# Values estimated by a neural network (not first-principles results)

ML-r2SCAN+rVV10 predicts that arsenene monolayer contacted by thallium(10-10) has an unrelaxed separation energy per unit area of 0.4 J/m².
ML-r2SCAN+rVV10 predicts that platinum diselenide monolayer contacted by zirconium silicon telluride has an unrelaxed separation energy per unit area of 0.3 J/m².
ML-r2SCAN+rVV10 predicts that monolayer SnSe on PdBi2 has an unrelaxed separation energy per unit area of 0.5 J/m².
ML-r2SCAN+rVV10 predicts that tin diselenide monolayer contacted by CuZn(110) has an unrelaxed separation energy per unit area of 3.8 J/m².
ML-r2SCAN+rVV10 gives indium monoselenide monolayer contacted by molybdenum(111) an unrelaxed separation energy per unit area of 4.2 J/m².
ML-r2SCAN+rVV10 gives arsenene monolayer contacted by PtTe an unrelaxed separation energy per unit area of 0.3 J/m².
ML-r2SCAN+rVV10 predicts that WSi2N4 monolayer contacted by lead(110) has an unrelaxed separation energy per unit area of 0.3 J/m².